ML estimates (not calculations):

1. MgNi3Si2 (C2/m): ML-r²SCAN estimated band gap 0.00 eV
2. Na2Mn2FeB5 (P-3m1): ML-r²SCAN (remark: without LO-TO splitting) highest zone-center phonon 932 cm⁻¹
3. film of Ba0.6Zr0.4O1.02N0.25 on gallium nitride: ML-r2SCAN with hybrid band edges (remark: a learned potential made the glass; this method failed a lab check) electron barrier 1.08 eV
4. Pa2GeO6 (P-1), (122) surface: ML-r2SCAN+rVV10 surface energy 0.73 J/m²
5. Cs6Ta4Zn4Fe4O21 (C2/c): ML-r2SCAN+U (remark: without LO-TO splitting) highest zone-center phonon 840 cm⁻¹
6. Ca2TiO4 (Pnma), interstitial Ti, in the growth that favours it most: ML-r2SCAN with HSE06 band edges (remark: further charges may be stable) formation energy with Fermi level in mid gap 0.29 eV
7. Sc2CF2 (P-3m1), point defect C(i): ML-r2SCAN+rVV10 with HSE06 band edges (remark: further charges may be stable) transition level above valence band (0/-1) 1.36 eV
8. ScRuNOF6 (Ima2): ML-r²SCAN estimated band gap 2.10 eV
9. Hf3Si2O8 (R3), at a temperature of 300 K: ML-r2SCAN+U isotopically pure lattice thermal conductivity 9.4 W/(m K)
10. film of lanthanum lutetium oxide on monolayer tungsten disulfide: ML-r2SCAN with hybrid band edges (remark: a learned potential made the glass; this method failed a lab check) electron barrier 3.34 eV
11. PdSeO3 (P21/m): ML-r2SCAN and r2SCAN+rVV10 electronic permittivity 4.69
12. Sr2Ti3O8 (Cmmm): ML-r2SCAN+U formation energy -3.38 eV per atom